Surrogate-model predictions

We ran estimated HSE06 on a Be interstitial beside the Ce vacancy in ceria (CeO2) (Fm-3m) and found that its defect-pair binding energy for v_Ce(0) + Be_i(+2) → v_Ce–Be_i(+2) is 1.52 eV.
When a Mg_Zr substitution next to tungsten on the hafnium site in Hf0.5Zr0.5O2 in hafnia's polar orthorhombic form, with Hf and Zr in alternate (001) planes is calculated with ML-predicted HSE06, the binding energy of the pair in charge state +2 is 0.41 eV.
We ran estimated HSE06 on boron replacing a hafnium atom next to substitutional fluorine on the oxygen sublattice in ferroelectric orthorhombic HfO2 and found that its binding energy (positive if they attract) (B_Hf(0) + F_O(+1) → B_Hf–F_O(+1)) is 0.63 eV.
We ran ML-predicted HSE06 on a nearest-neighbor pair of C replacing a Ge atom and Br on the Ge site in Ge-I and found that its binding energy evaluated at mid-gap is 0.75 eV.
We ran estimated HSE06 on a missing aluminum atom paired with interstitial iron in wurtzite AlN and found that its binding energy, neutral complex from neutral partners is 5.56 eV.
We ran ML-HSE06 on the Nb_Sn-Fe_i pair in rutile SnO2 (P42/mnm) and found that its stabilization energy of the pair in Nb_Sn(+1) + Fe_i(0) → Nb_Sn–Fe_i(+1) is 0.22 eV.
We ran ML-estimated HSE06 on a complex of Pd at a Si site and a Ni atom at an interstitial site in silicon and found that its neutral complex dissociation energy is 0.5 eV.
We ran ML-predicted HSE06 on As in place of one Si atom paired with a B_Si substitution in alpha-quartz SiO2 (P3221) and found that its neutral complex dissociation energy is 3.99 eV.
When the first-neighbour pair formed by the O_C substitutional defect and Au substituting for C in diamond is calculated with ML-predicted HSE06, the binding energy (Fermi level at mid-gap) is 5.06 eV.
We ran ML-estimated HSE06 on one Cl atom in an interstitial position immediately neighbouring the Si-on-Al substitution in corundum (Al2O3) and found that its energy gain upon Si_Al(+1) + Cl_i(+1) → Si_Al–Cl_i(+2) is -0.12 eV.
We ran estimated hybrid DFT (HSE06) on vanadium (V, which isn't a vacancy) on Si's site next to interstitial Cr in 4H-SiC (P63mc) and found that its E$_{bind}$ (positive = bound) for $\mathrm{vanadium_{Si}}^{-1}$ + $\mathrm{Cr_{i}}^{0}$ ⇌ ($\mathrm{vanadium_{Si}}$–$\mathrm{Cr_{i}}$)$^{-1}$ is 1.23 eV.
We ran ML-estimated HSE06 on a nearest-neighbor pair of boron at a gallium site and aluminum replacing a gallium atom in β-Ga2O3 and found that its binding energy (positive if they attract) (between neutral defects) is 0.01 eV.
We ran surrogate HSE06 on the Ga_i defect immediately neighbouring the Li interstitial in wurtzite GaN (P63mc) and found that its binding energy (attraction positive) for Ga_i(+3) + Li_i(+1) → Ga_i–Li_i(+4) is -1.02 eV.
We ran ML-HSE06 on a H_i interstitial beside a Mo_In substitution in bixbyite In2O3 and found that its binding energy (positive if they attract) (Mo_In(+2) + H_i(+1) → Mo_In–H_i(+3)) is -0.63 eV.
We ran ML-predicted HSE06 on the first-neighbour pair formed by the O monovacancy and C substituting for O in wurtzite ZnO and found that its binding energy (positive if they attract) (Fermi level at the conduction band's bottom) is 0.32 eV.
We ran estimated HSE06 on Cl at an O site paired with Y at a La site in hexagonal La2O3 and found that its pair binding energy at total charge +1 is 0.35 eV.